glassy As₇In₂₃Te₇₀ / ML-r²SCAN+rVV10 (remark: a learned potential made the glass) / volumetric mass density: 5.7 g/cm^3
glassy Hf₀.₇₄Si₀.₂₆O₂ / ML-r²SCAN+rVV10 (remark: a learned potential made the glass) / volumetric mass density: 7.5 g/cm^3
glassy Si₀.₉₄Te₀.₀₆OxNy (N/(N+O) = 0.91) / ML-r²SCAN+rVV10 (remark: a learned potential made the glass) / volumetric mass density: 3.3 g/cm^3
glassy La₂O₃-SrO-ZrO₂ (35.2 mol% SrO and 23.9 mol% ZrO₂, balance La₂O₃) / ML-r²SCAN+rVV10 (remark: a learned potential made the glass) / volumetric mass density: 5.6 g/cm^3
glassy SiO₂-Al₂O₃-TiO₂ (37.3 mol% TiO₂ and 20.5 mol% Al₂O₃, balance SiO₂) / ML-r²SCAN+rVV10 (remark: a learned potential made the glass) / volumetric mass density: 2.9 g/cm^3
amorphous Sn65Sb28In7 oxide / ML-r²SCAN+rVV10 (remark: a learned potential made the glass) / volumetric mass density: 6.4 g/cm^3
amorphous Zr75Pb15Cu10 oxide / ML-r²SCAN+rVV10 (remark: a learned potential made the glass) / volumetric mass density: 6.0 g/cm^3
amorphous Ta91Mg9 oxide / ML-r²SCAN+rVV10 (remark: a learned potential made the glass) / volumetric mass density: 7.4 g/cm^3
amorphous Ta82Hf12Ba6 oxide / ML-r²SCAN+rVV10 (remark: a learned potential made the glass) / volumetric mass density: 7.6 g/cm^3
amorphous Zr74Co15Ti11 oxide / ML-r²SCAN+rVV10 (remark: a learned potential made the glass) / volumetric mass density: 5.4 g/cm^3
glassy As₅₄Bi₃₄Sb₁₂ / ML-r²SCAN+rVV10 (remark: a learned potential made the glass) / volumetric mass density: 6.6 g/cm^3
glassy Li₂O/WO₃-doped SiO₂ (12.4 mol% Li₂O and 6.7 mol% WO₃) / ML-r²SCAN+rVV10 (remark: a learned potential made the glass) / volumetric mass density: 2.6 g/cm^3
glassy Cu₅₇N₄₃ / ML-DFT-r2SCAN (remark: a learned potential made the glass) / volumetric mass density: 5.5 g/cm^3
glassy Ag₁₂Ge₂₂Te₆₆ / ML-r²SCAN+rVV10 (remark: a learned potential made the glass) / volumetric mass density: 6.0 g/cm^3
glassy Nb₂O₅-doped SiO₂ (23.5 mol% Nb₂O₅) / ML-r²SCAN+rVV10 (remark: a learned potential made the glass) / volumetric mass density: 3.0 g/cm^3
amorphous Si83Cr9Co8 oxide / ML-r²SCAN+rVV10 (remark: a learned potential made the glass) / volumetric mass density: 2.5 g/cm^3
amorphous Hf87N13 oxide / ML-r²SCAN+rVV10 (remark: a learned potential made the glass) / volumetric mass density: 8.9 g/cm^3
melt-quenched amorphous Co₄₈Cr₁₃Ta₁₃Zr₂₆ / ML-DFT-r2SCAN (remark: a learned potential made the glass) / volumetric mass density: 9.1 g/cm^3
glassy SnO₂-MgO (49 mol% MgO, balance SnO₂) / ML-r²SCAN+rVV10 (remark: a learned potential made the glass) / volumetric mass density: 5.3 g/cm^3
amorphous Hf54Ti46 oxynitride with 51% N / ML-r²SCAN+rVV10 (remark: a learned potential made the glass) / volumetric mass density: 7.6 g/cm^3
glassy Na₂O/Li₂O-doped SiO₂ (11.6 mol% Na₂O and 10.4 mol% Li₂O) / ML-r²SCAN+rVV10 (remark: a learned potential made the glass) / volumetric mass density: 2.3 g/cm^3
glassy La₂O₃-MgO-B₂O₃-SrO (26.7 mol% MgO, 6.7 mol% SrO and 4.2 mol% B₂O₃, balance La₂O₃) / ML-r²SCAN+rVV10 (remark: a learned potential made the glass) / volumetric mass density: 5.8 g/cm^3
glassy Ge₄₆In₁₀S₃₀Te₁₄ / ML-r²SCAN+rVV10 (remark: a learned potential made the glass) / volumetric mass density: 4.7 g/cm^3
glassy Si₀.₇₇Mg₀.₂₃OxNy (N/(N+O) = 0.5) / ML-r²SCAN+rVV10 (remark: a learned potential made the glass) / volumetric mass density: 2.8 g/cm^3
glassy Li₀.₈₇Al₀.₁₃O₀.₆₃ / ML-r²SCAN+rVV10 (remark: a learned potential made the glass) / volumetric mass density: 2.4 g/cm^3
amorphous Sb4Se82Te14 / ML-r²SCAN+rVV10 (remark: a learned potential made the glass) / volumetric mass density: 4.6 g/cm^3
melt-quenched amorphous Mo₄₄Si₁₉Ta₃₇ / ML-DFT-r2SCAN (remark: a learned potential made the glass) / volumetric mass density: 11.7 g/cm^3
glassy TeO₂-GeO₂-Bi₂O₃-Nb₂O₅ (29.4 mol% GeO₂, 12.3 mol% Bi₂O₃ and 10.4 mol% Nb₂O₅, balance TeO₂) / ML-r²SCAN+rVV10 (remark: a learned potential made the glass) / volumetric mass density: 5.7 g/cm^3
glassy Ga₂₆Sb₂₉Se₇Te₃₈ / ML-r²SCAN+rVV10 (remark: a learned potential made the glass) / volumetric mass density: 5.6 g/cm^3
glassy In₂O₃-SiO₂-ZnO (39.1 mol% SiO₂ and 15.9 mol% ZnO, balance In₂O₃) / ML-r²SCAN+rVV10 (remark: a learned potential made the glass) / volumetric mass density: 5.6 g/cm^3
amorphous Zr66Si26Ti8 oxide / ML-r²SCAN+rVV10 (remark: a learned potential made the glass) / volumetric mass density: 4.5 g/cm^3
melt-quenched amorphous Al₂₆Ca₁₁Ni₆₃ / ML-DFT-r2SCAN (remark: a learned potential made the glass) / volumetric mass density: 5.9 g/cm^3